1. LiFeMo₂B₄ [R3m, no. 160]: ML-r²SCAN+rVV10 net spin moment 0.00 Bohr magnetons per atom
2. LuSc₂S₄ [C2/m, no. 12]: ML-r²SCAN+rVV10 volume-normalized absorption cross section of a small nanosphere in water (400–700 nm) 3.8 μm²/μm³
3. KPbBiBr₆ [P3̄1c, no. 163]: ML-r²SCAN+rVV10 shifted to the HSE06 gap estimated optical absorption onset relative to Eg 0.12 eV
4. WPtSi [I41/amd], neutral Pt vacancy: ML-r²SCAN change in net magnetic moment per vacancy 0.00 μ_B
5. TlSnF₃ [R3c, no. 161]: ML-r²SCAN net spin moment 0.00 Bohr magnetons per atom
6. Mg₈CoAl₈In₇N₂₄ [P1, no. 1]: ML-PBE0 average volume per atom 12 A^3/atom
7. Ba₁₄In₈AgSn₇Pt₃₀ [P3̄1m, no. 162]: ML-r²SCAN estimated Eg (with SOC) 0.0 eV
8. Mg₆SnO₈ [Fm3̄m, no. 225], at a temperature of 300 K: ML-r²SCAN v_median of heat-carrying phonons 4.7 km/s